# Approximate values from a learned model for possibly hypothetical materials

| Compound | Theory | Remark | Schottky barrier to the conduction band [eV] |
|---|---|---|---|
| R-3m PtCoO2(0001) on Fd-3m Ge(100) | ML-r²SCAN+rVV10 with HSE06 band edges | this method failed a lab check | 0.57 |
| I41md NbP(001) on Cc Cu2SnS3(010) | ML-r²SCAN+rVV10 with HSE06 band edges | this method failed a lab check | 0.00 |
| ζ-Fe2N-type W₂C(101)/cubic CaO(100) stack | ML-r²SCAN+rVV10 with HSE06 band edges | this method failed a lab check | 1.51 |
| monoclinic NbSb₂(201̄)/cubic RbI(100) stack | ML-r²SCAN+rVV10 with HSE06 band edges | this method failed a lab check | 3.01 |
| face-centered cubic Pb(111)/rhombohedral B₆P(0001) stack, fit 2 | ML-r²SCAN+rVV10 with HSE06 band edges | this method failed a lab check | 1.34 |
| tetragonal CoPt(100)/rhombohedral AgInO₂(011̄2) stack | ML-r²SCAN+rVV10 with HSE06 band edges | this method failed a lab check | 0.04 |
| Co2Si-type Ni₂Ge(100)/hexagonal BaAgP(0001) stack | ML-r²SCAN+rVV10 with HSE06 band edges | this method failed a lab check | 0.90 |
| C49 ZrSi₂(021)/cubic GaP(111)A stack, fit 2 | ML-r²SCAN+rVV10 with HSE06 band edges | this method failed a lab check | 1.19 |